Approximate values: calculated results with some random noise added.

For the N-decorated (11-24) grain boundary of Ru (interstitial site no. 2), approximate r²SCAN gives the average segregation energy per defect as -1.61 eV.
The approximate r2SCAN (VASP, on a learned potential's structure, cutoff ev: 450, mesh ang: 32) number for the average segregation energy per defect of a Σ11(113) GB in Cu with two C interstitials (sites 1 and 3) in a 3× supercell is about -0.29 eV.
Result for Re on ZnS(001) (remark: this method failed a lab check: a barrier's change between two contacts on one III–V crystal; this method failed a lab check: a barrier's change between two nitrides or other such compounds on Si or Ge), approximate r2SCAN with HSE06 band edges level, hole injection barrier: about 2.1 eV.
The approximate r²SCAN prediction for the diffusional activation energy of Cr migration by the vacancy mechanism in Al (Fm-3m, fcc, on Al's site, paired with a vacancy of Al) (remark: The lowest form has the vacancy as far from the guest as the definition allows, so they may repel, and be kept together only by the definition) is 2.05 eV.
Within approximate r²SCAN, the segregation energy E_seg from the Si0.5Ge0.5 interior for interstitial H at the Si0.5Ge0.5/Si(001) interface (1.69×10¹⁴ per cm²) (remark: the alloy is an ordered stand-in) comes to -0.1 eV.
Our approximate r2SCAN (Ansatz, relaxing) estimate of the average segregation energy per defect for a Σ5(310) tilt boundary in copper with carbon occupying interstice 2, the large-volume host atom replaced by sulfur and the small-volume host atom removed is -0.50 eV.
Estimated 3D migration barrier for vacancy-mediated chlorine diffusion on the tellurium sublattice in zincblende CdTe (#216, q = +1) (remark: The lowest form's or the saddle's largest moves, in the smaller cell and then in HSE06, add up to over 0.8 Å, so HSE06's value is less sure) (approximate r²SCAN): about 1.52 eV.
In approximate HSE06, the (-2/-3) thermodynamic transition level below the conduction band edge associated with a vacancy–hydrogen defect pair (Vac_{O}–H_{i}) in zircon-type ZrSiO4 is about 0.38 eV.
In the case of Al on Y's site next to a vacancy of O in cubic Y2O3 (Ia-3), the minimum energy found with respect to the nearest pair for charge +2 and defect–defect distance 4.22 Å from approximate r²SCAN is about 1.31 eV.
Evaluating the hole injection barrier for GaSe(0001) [P63/mmc] with a NbTe2(20-1) [C2/m] overlayer (remark: this method failed a lab check: a barrier's change between two metals on one substrate) with approximate r2SCAN+rVV10 with HSE06 band edges gives 0.56 eV.
The approximate PBE0 number for the Eb for As_{Si}′ + O_{i}′′ → (As_{Si}–O_{i})′′′ (isolated defects minus complex) of an arsenic–oxygen defect pair (As_{Si}–O_{i}) in α-quartz SiO2 (#154) (remark: the host may rearrange around As_Si–O_i(-3); As_Si–O_i(-3) may not be converged) is -0.91 eV.
If you need the 3D migration barrier for diffusion of interstitial germanium in cuprite Cu2O (#224, q = 0) (remark: The lowest form's or the saddle's largest moves, in the smaller cell and then in HSE06, add up to over 0.8 Å, so HSE06's value is less sure), approximate HSE06 gives about 0.35 eV.
Approximate r2SCAN+rVV10 predicts the work of separation for F-43m AlAs(110) on F-43m GaN(110) to be 1.15 J/m2.
The approximate HSE06 result for the Eb for neutral pair from neutral constituents (isolated defects minus complex) of an aluminum–calcium defect pair (Al_{Ga}–Ca_{Ga}) in wurtzite GaN is about -0.05 eV.
The work of separation for Cu(110) [Fm-3m] on InGaAs2(100) [P-4m2] [zincblende (110)] (remark: this method failed a lab check: work of separation), according to approximate r2SCAN+rVV10, is 2.04 J/m2.
The metastable (+6/+5) thermodynamic transition level below the conduction band edge for a carbon–copper defect pair (C_{O}–Cu_{i}) in α-Al2O3 (remark: C_O–Cu_i(+5) can rearrange into a lower defect; C_O–Cu_i(+5) may not be converged; the host may rearrange around C_O–Cu_i(+5); a level of C_O–Cu_i may be missing), according to approximate HSE06, is about 8.56 eV.
In the approximate HSE06 description of Al on Zn's site next to P on Te's site in ZnTe (F-43m), the Eb for neutral pair from neutral constituents (isolated defects minus complex) is about 2.68 eV.
For a system consisting of a lithium–silicon defect pair (Li_{Ga}–Si_{Ga}) in beta-Ga2O3 (#12), the approximate HSE06 Eb for Fermi level at the host's own trapped hole's level (isolated defects minus complex) is about -0.14 eV.
